Compound	Symmetry	System	Functional	Remark	Result
ordered SnSe1.5S0.5	Pm, #6	-	ML-r2SCAN+rVV10	-	formation energy -0.47 eV/atom
Cu3S2O6Br2 in bilayer form	-	-	ML-r2SCAN+rVV10	this method failed a lab check	separation work 0.246 J/m²
Pd-Au-Al compound Pd5AuAl3	P6_3/mcm, #193	(0001) slab	ML-r2SCAN	-	surface formation energy 1.42 J/m²
ordered Sn0.75Ge0.25PO4	P2_1, #4	-	ML-HSE06	-	optical dielectric constant 3.08
Sm-Y compound SmY3	Fm-3m, #225	(1 1 1) slab	ML-r2SCAN	-	vacuum work function 3.18 eV
LaZrN3 (lanthanum zirconium nitride)	P2_1/c, #14	-	ML-HSE06	-	estimated energy band gap 1.59 eV
BaCa3AgSbP2	P2_1, #4	(1 1 -1) slab	ML-r2SCAN	-	IP 3.29 eV
Cu2GeSe3(010) on top of CaCl2(110)	-	-	ML-r2SCAN+rVV10 with HSE06 band edges	-	barrier height for holes going from Cu2GeSe3 to CaCl2 3.41 eV
BaHfSe3 (barium hafnium selenide)	Pnma, #62	-	ML-HSE06	-	optical dielectric constant 7.91
Mg2TePo	P-4m2, #115	-	ML-r2SCAN	-	estimated energy band gap 2.19 eV
Na2NiO2	P21/c	-	ML-HSE06	-	optical dielectric constant 3.20
Li4Sr3Sn2N6 (lithium strontium tin nitride)	C2/m, #12	-	ML-r2SCAN	-	bulk modulus K 84 GPa